Output of a DFT surrogate for known or invented materials (not calculations)

ML-r2SCAN run on Ni2Al2Sb8Te3S16 [R3m], 300 K finished: lattice thermal conductivity without isotope scattering = 1.2 W/m-K
ML-r2SCAN run on LuLi4Na4Cl11 [P-1], temperature: 300 finished: isotopically pure average lattice thermal conductivity at room temperature (r2SCAN, BTE) = 0.7 W/m-K
ML-r²SCAN+rVV10 run on Zn4NaP3 [R-3m] finished: isotopically pure average lattice thermal conductivity at room temperature (r2SCAN, BTE) = 2.2 W/m-K
ML-r2SCAN run on Bi25VO40 [C2], temperature: 300 finished: isotopically pure average lattice thermal conductivity at room temperature (r2SCAN, BTE) = 0.7 W/m-K
ML-r2SCAN run on MgSb2O6 [P63/mcm], 300 K finished: lattice thermal conductivity without isotope scattering = 13 W/m-K
ML-r²SCAN+rVV10 run on Sr3Al2As4 [C2/c], temperature: 300 finished: isotopically pure average lattice thermal conductivity at room temperature (r2SCAN, BTE) = 2.1 W/m-K
ML-r²SCAN+rVV10 run on Ca3Si7BiS15 [Cmc21] finished: isotopically pure average lattice thermal conductivity at room temperature (r2SCAN, BTE) = 0.9 W/m-K
ML-r2SCAN run on AcLaO2Te [Cmcm], 300 K finished: lattice thermal conductivity without isotope scattering = 6 W/m-K
ML-r²SCAN+rVV10 run on PtS [Cmc21], 300 K finished: lattice thermal conductivity without isotope scattering = 50 W/m-K
ML-r2SCAN run on ordered CdTe0.5S0.5 [Pmmm] finished: isotopically pure average lattice thermal conductivity at room temperature (r2SCAN, BTE) = 3.1 W/m-K
ML-r2SCAN run on Gd3Al9Zn3SbO22 [P-1], at 300 K finished: lattice thermal conductivity without isotope scattering = 4 W/m-K
ML-r2SCAN run on SnAl2O4 [Ama2], at 300 K finished: lattice thermal conductivity without isotope scattering = 5 W/m-K